Values estimated by a neural network for possibly hypothetical materials.

With an ML model of a dielectric-dependent hybrid with spin–orbit coupling, we obtain for SrSn0.25Ti0.75O3/BiAlO3 on KTaO3(001) (remark: this method failed a lab check) a valence band discontinuity ΔE<sub>v</sub> (positive if higher in SrSn<sub>0.25</sub>Ti<sub>0.75</sub>O<sub>3</sub>) of -0.58 eV.

Calculations on Ag<sub>10</sub>LaSr (Pmmm) with ML-DFT (r2SCAN) yield a predicted band gap of 0.00 eV.

Calculations on Lu<sub>6</sub>Y<sub>4</sub>O<sub>15</sub> (Cm) with ML-DFT (r2SCAN) yield a shear modulus μ of 67 GPa.

Calculations on Ca<sub>23</sub>GeSb<sub>8</sub>B<sub>8</sub>O<sub>24</sub> (P-1) with ML-DFT (r2SCAN) yield a ΔE<sub>f</sub> of -2.55 eV atom⁻¹.

With ML-HSE06 with spin–orbit coupling, we obtain for the junction between In<sub>0.125</sub>Al<sub>0.6875</sub>Ga<sub>0.1875</sub>N and AlGaN (Al fraction 0.6875) (substrate: GaN(10−10)) (remark: this method failed a lab check) a conduction band discontinuity ΔE<sub>c</sub> (positive if higher in Al<sub>0.6875</sub>Ga<sub>0.3125</sub>N) of 0.38 eV.

With ML-DFT (r2SCAN), we obtain for Be<sub>4</sub>Zr<sub>3</sub>C<sub>5</sub> (R-3m) a shear modulus μ of 203 GPa.

Calculations on Ti<sub>7</sub>HfCa<sub>8</sub>O<sub>24</sub> (I4mm) with ML-DFT (r2SCAN) yield a m<sub>e</sub>* of 0.89 m_0.

Calculations on MoBeZn<sub>2</sub>N<sub>4</sub> (I-4) with ML-DFT (r2SCAN) yield a r2SCAN-calculated ε<sub>inf</sub> of 7.11.

Calculations on Ti<sub>11</sub>Ba<sub>2</sub>O<sub>18</sub> (P-43m) with ML-r²SCAN+U yield a predicted band gap of 0.63 eV.

With ML-r²SCAN+rVV10, we obtain for amorphous Al55Hf45 oxynitride with 22% N (remark: a learned potential made the glass) an energy of formation of -2.98 eV atom⁻¹.

Calculations on an O vacancy in AcRbO<sub>2</sub> (R-3m) with ML-r²SCAN with HSE06 band edges (remark: further charges may be stable) yield a transition level ε(0/+) measured from the VBM of 4.00 eV.

With ML-hybrid DFT (HSE06), we obtain for K<sub>2</sub>ZrP<sub>2</sub>O<sub>8</sub> (P-3) a predicted band gap of 6.38 eV.

Calculations on a neutral O vacancy in IrP3O9 (P-1) (O-rich) with ML-DFT (r2SCAN) yield an E<sub>f</sub> of 3.32 eV.

With ML-r²SCAN+rVV10, we obtain for a TiN(001)/N-ended Ti<sub>3</sub>AlN(111) (antiperovskite structure) stack (remark: this method failed a lab check) an interface separation energy of 2.16 J/m^2.

With ML-r²SCAN+U, we obtain for NiO(TeO3) (P21/c) (at 300 K) an isotopically pure κ<sub>ph</sub> of 14.8 W/(m K).

Calculations on amorphous SiO<sub>2</sub>/HfO<sub>2</sub> with a dipole layer of Zr oxide (3.6×10¹⁴ cations/cm²) with ML-DFT (r2SCAN) (remark: a learned potential made the glass; this method failed a lab check; the HfO2 is largely crystalline) yield a shift in threshold voltage of -0.091 V.

With ML-r²SCAN+rVV10, we obtain for La5Ti2Sb2Se (R-3m) a ΔE<sub>f</sub> of -1.00 eV atom⁻¹.

Calculations on CeHf2S3O3 (P63mc) with ML-r²SCAN+rVV10 yield a m<sub>e</sub>* of 16.8 m_0.

Calculations on Mg6Sc2CuNi6Au3 (R-3m) with ML-DFT (r2SCAN) yield a predicted band gap of 0.00 eV.

Calculations on MnCs<sub>2</sub>Br<sub>2</sub>F<sub>2</sub> (Cmmm) with ML-r²SCAN+U+rVV10 yield a m<sub>e</sub>* of 0.44 m_0.

Calculations on P-6m2 WN(10-10) on R-3c GaBO3(10-11) with ML-r²SCAN+rVV10 with HSE06 band edges (remark: this method failed a lab check) yield an n-type barrier height of 2.24 eV.

Calculations on the (11-2) surface of Ca3P14 (P21/c) with ML-DFT (r2SCAN) yield an ionization potential of 5.02 eV.

With ML-DFT (r2SCAN), we obtain for Mg<sub>4</sub>B<sub>20</sub>C<sub>5</sub>N<sub>6</sub>O<sub>5</sub> (C2) (at 300 K) an isotopically pure κ<sub>ph</sub> of 46 W/(m K).

Calculations on Ag on Cd's site in Cu2CdSnSe2S2 (C2) (in the growth that favours it most) with ML-r²SCAN with HSE06 band edges (remark: further charges may be stable) yield a formation energy (E<sub>F</sub> = E<sub>g</sub>/2) of 0.40 eV.